Machine-learning estimates, not calculations

Calculations on a Zn-on-Ge substitution adjacent to a Ca-on-Si substitution (ZnGe–CaSi) in zinc-blende SiGe (F-43m) (atomically ordered alloy) with estimated HSE06 yield a pairing energy (neutral pair from neutral constituents, positive means attraction) of 1.1 eV.

Calculations on a Sr-on-Si substitution adjacent to a Ge-on-Si substitution (SrSi–GeSi) in alpha-quartz SiO2 with ML-predicted HSE06 yield a pairing energy (neutral pair from neutral constituents, positive means attraction) of 0.48 eV.

Calculations on Na in an interstitial position adjacent to N in an interstitial position (Na_i–N_i) in baddeleyite-type HfO2 with surrogate HSE06 yield a pairing energy ((N_i–Na_i)••• formed from N_i•• + Na_i•, positive means attraction) of -0.17 eV.

With ML-estimated HSE06, we obtain for a Zn-on-Zr substitution adjacent to a W-on-Zr substitution (ZnZr–WZr) in monoclinic ZrO2 a pairing energy ((W_Zr–Zn_Zr)× formed from W_Zr•• + Zn_Zr′′, positive means attraction) of 1.18 eV.

Calculations on Mg on Si's site next to O on C's site in 3C-SiC (F-43m) with surrogate HSE06 yield a pairing energy ((Mg_Si–O_C)× formed from Mg_Si′′ + O_C••, positive means attraction) of 3.57 eV.

With ML-predicted HSE06, we obtain for a Sr-on-In substitution adjacent to In on the As site (SrIn–InAs) in CuAu-I ordered InGaAs2 (P-4m2) (atomically ordered alloy) a pairing energy ((In_As–Sr_In)× formed from In_As• + Sr_In′, positive means attraction) of 0.49 eV.

With surrogate HSE06, we obtain for Co in an interstitial position adjacent to an Al-on-In substitution (Co_i–Al_In) in bixbyite In2O3 (Ia-3) a pairing energy (EF = Ev + Eg/2, positive means attraction) of 0.42 eV.

Calculations on a S substitutional adjacent to a Br substitutional (SSi–BrSi) in diamond cubic Si (Fd-3m) with estimated HSE06 yield a pairing energy ((Br_Si–S_Si)•• formed from Br_Si• + S_Si•, positive means attraction) of 2.03 eV.

With ML-HSE06, we obtain for a Be-on-Si substitution adjacent to an Ag-on-Si substitution (BeSi–AgSi) in tetragonal HfSiO4 (I41/amd) a pairing energy ((Ag_Si–Be_Si)′′′′ formed from Ag_Si′′ + Be_Si′′, positive means attraction) of -0.68 eV.

Calculations on a F-on-O substitution adjacent to a Ca-on-Sn substitution (FO–CaSn) in rutile SnO2 (P42/mnm) with ML-estimated HSE06 yield a pairing energy ((Ca_Sn–F_O)× formed from Ca_Sn′ + F_O•, positive means attraction) of 1.24 eV.

Calculations on a Mn-on-Cu substitution adjacent to a Fe-on-Cu substitution (MnCu–FeCu) in cubic Cu2O (Pn-3m) with ML-estimated HSE06 yield a pairing energy (neutral pair from neutral constituents, positive means attraction) of 0.31 eV.

With surrogate HSE06, we obtain for a Te-on-O substitution adjacent to an Al-on-Mg substitution (TeO–AlMg) in cubic MgO (Fm-3m) a pairing energy ((Al_Mg–Te_O)′ formed from Al_Mg• + Te_O× + 2 e⁻, positive means attraction) of 0.57 eV.

Calculations on Al on C's site next to Pt on C's site in C (Fd-3m) with estimated HSE06 yield a pairing energy (p-type limit, EF = Ev, positive means attraction) of 3.33 eV.

Calculations on C on N's site next to Zn on Al's site in wurtzite AlN (P63mc) with ML-estimated HSE06 yield a pairing energy ((C_N–Zn_Al)••• formed from C_N••• + Zn_Al×, positive means attraction) of 3.17 eV.

Calculations on Cl in an interstitial position adjacent to a Ba-on-Al substitution (Cl_i–Ba_Al) in α-Al2O3 (R-3c) with surrogate HSE06 yield a pairing energy (neutral pair from neutral constituents, positive means attraction) of 2.98 eV.

With ML-HSE06, we obtain for O on S's site next to Zn on W's site in 2H-WS2 (P63/mmc) a pairing energy ((O_S–Zn_W)′′′ formed from O_S× + Zn_W′′′, positive means attraction) of 0.24 eV.

With ML-estimated HSE06, we obtain for Li in an interstitial position adjacent to a Si-on-As substitution (Li_i–Si_As) in zinc-blende GaAs (F-43m) a pairing energy ((Si_As–Li_i)× formed from Si_As′ + Li_i•, positive means attraction) of 0.37 eV.

Calculations on a vacant Ga site adjacent to a Li-on-Ga substitution (VGa–LiGa) in β-Ga2O3 (C2/m) with ML-predicted HSE06 yield a pairing energy (neutral pair from neutral constituents, positive means attraction) of 1.56 eV.

With surrogate HSE06, we obtain for Br on O's site next to a vacancy of Zn in wurtzite ZnO (P63mc) a pairing energy (n-type limit, EF = Ec, positive means attraction) of 2.22 eV.

With ML-predicted HSE06, we obtain for a native N interstitial adjacent to a Li-on-Ga substitution (N_i–Li_Ga) in wurtzite GaN (P63mc) a pairing energy (neutral pair from neutral constituents, positive means attraction) of 4.07 eV.

With ML-HSE06, we obtain for a vacant Zn site adjacent to an Ag-on-In substitution (VZn–AgIn) in monoclinic InGaZnO4 (P2/m) (atomically ordered alloy) a pairing energy ((Ag_In–Va_Zn)× formed from Ag_In′ + Va_Zn•, positive means attraction) of 1.12 eV.

With ML-predicted HSE06, we obtain for O in an interstitial position adjacent to a vacant S site (O_i–Va_S) in 2H-MoS2 a pairing energy ((Va_S–O_i)′ formed from Va_S′ + O_i×, positive means attraction) of 1.02 eV.

Calculations on Y on Si's site next to interstitial O in beta-Si3N4 (P63/m) with estimated HSE06 yield a pairing energy ((Y_Si–O_i)′′ formed from Y_Si′ + O_i′, positive means attraction) of 0.21 eV.

Calculations on Cr in an interstitial position adjacent to a W-on-In substitution (Cr_i–W_In) in zinc-blende InP with surrogate HSE06 yield a pairing energy ((W_In–Cr_i)••• formed from W_In•• + Cr_i•, positive means attraction) of -0.1 eV.